amorphous Al38Mg35Si27 oxide; ML-DFT (r2SCAN) (remark: a learned potential made the glass); static dielectric constant: 7.6
Rb3Ba2CaAs2P (Amm2); ML-r2SCAN+rVV10; hole mass: 0.98 m_e
Zn6CdHgTe4Se4 (P-1); ML-DFT (r2SCAN); mean lattice thermal conductivity with one isotope of each element at 300 K by the Boltzmann equation in r2SCAN: 2.24 W/(m K)
LaTiAl10Te2Rh (P3m1); ML-DFT (r2SCAN); estimated band gap: 0.00 eV
sinoite-structured Si2N2O(110) with a Co(0001) overlayer; ML-r2SCAN+rVV10 with HSE06 band edges; electron barrier: 4.15 eV
ThVTe (I4/mmm); ML-r2SCAN+rVV10; bulk modulus: 79 GPa
I4/mmm Ca2ZnN2(001) on P3121 GeO2(10-10), fit 3; ML-r2SCAN+rVV10 with HSE06 band edges; valence offset (film less substrate): 3.59 eV
amorphous Zr0.57Al0.43O1.78; ML-r2SCAN with HSE06's shift (remark: a learned potential made the glass; this method failed a lab check); estimated Tauc gap: 5.31 eV
BaB4Se7 (P42/mcm); ML-DFT (r2SCAN); electron effective mass: 0.50 electron masses
(100)-oriented Tl4Sn2Pb2I3Cl15 surface (P21/m); ML-r2SCAN+rVV10; ionization energy: 6.64 eV
CsTl2BS3 (P21/m); ML-r2SCAN+rVV10; electron effective mass: 0.62 electron masses
(10-12)-oriented HfZr3C4 surface (P-3m1); ML-DFT (r2SCAN); work function: 3.90 eV
As2MnS4 (C2/m); ML-DFT (r2SCAN); formation energy: -0.38 eV per atom
Ti (titanium) (P63/mmc), Ge in dilute solid solution; ML-DFT (r2SCAN); heat of solution from its element: -1.35 eV
Cs2K3RuS2 (P63/mmc); ML-r2SCAN+rVV10; formation energy: -0.73 eV per atom
apatite-type strontium chlorovanadate; ML-DFT (r2SCAN); electronic permittivity: 3.26
Ca3Zr2O7 (Cmc21); ML-DFT (r2SCAN); mean lattice thermal conductivity with one isotope of each element at 300 K by the Boltzmann equation in r2SCAN: 3.6 W/(m K)
Zr4RhCu (I422); ML-DFT (r2SCAN); estimated band gap: 0.00 eV
Ca(AsF6)2 (P-4m2); ML-HSE06+D3; estimated band gap: 8.33 eV
MgSc on amorphous HfO2 with 7 O/nm² between them; ML-DFT (r2SCAN) (remark: a learned potential made the glass); unrelaxed work of separation: 3.40 J/m²
scheelite-structured HfGeO4(001) with an In(101) overlayer; ML-r2SCAN+rVV10 (remark: this method failed a lab check); work of separation: 0.46 J/m²
SrYAgSe3 (C2/c); ML-r2SCAN and r2SCAN+rVV10; static dielectric constant: 15.5
(110)-oriented C6H6Cl2TlN2Se2 surface (C2/c), from the bulk band edges; ML-r2SCAN+rVV10; ionization energy: 5.85 eV
(0001)-oriented PrPaO4 surface (R-3m); ML-r2SCAN+rVV10 (remark: 4f levels left out); ionization energy: 6.30 eV